Estimated by a model fitted to DFT

Calculations on Ta(i) diffusion in zinc-blende CdTe [F-43m, no. 216] (singly positive) with ML-DFT (r2SCAN) yield a migration barrier of 1.06 eV.
With ML-estimated DFT (r2SCAN), we obtain for Re migration by the vacancy mechanism in La2O3 [P-3m1] (hexagonal, on La's site, paired with a vacancy of La, charge +1) a migration barrier of 2.43 eV.
Calculations on Ta(i) diffusion in ordered ferroelectric ZrHfO4 [Pc, no. 7] (doubly positive) with surrogate DFT (r2SCAN) yield a migration barrier of 2.27 eV.
Calculations on Lu migration by the vacancy mechanism in HfO2 [P21/c] (monoclinic, on Hf's site, paired with a vacancy of Hf, charge -5) with estimated DFT (r2SCAN) yield a migration barrier of 2.79 eV.
Calculations on Ag(i) diffusion in ordered zinc-blende GaInAs2 [P-4m2, no. 115] (doubly positive) with estimated DFT (r2SCAN) yield a migration barrier of 0.47 eV.
With ML-hybrid DFT (HSE06), we obtain for Br migration by the interstitial mechanism in YOF [R-3m] (rhombohedral, charge +1) a migration barrier of 1.25 eV.
Calculations on S(i) diffusion in wurtzite ZnO [P63mc, no. 186] (net charge +4) with surrogate DFT (r2SCAN) yield a migration barrier of 1.6 eV.
With estimated DFT (r2SCAN), we obtain for Ge(i) diffusion in zinc-blende AlAs [F-43m, no. 216] (singly positive) a migration barrier of 1.16 eV.